Estimates for ideal, clean interfaces

hexagonal Cd(10-10)/hexagonal BeO(10-10) stack by estimated r2SCAN+rVV10 (remark: this method failed a lab check: work of separation) => work of separation W$_{sep}$ 0.53 J m⁻²
C49 ZrSi$_2$(010)/rhombohedral RbHoS$_2$(10-14) stack by estimated r2SCAN+rVV10 (remark: this method failed a lab check: work of separation) => work of separation W$_{sep}$ 1.22 J m⁻²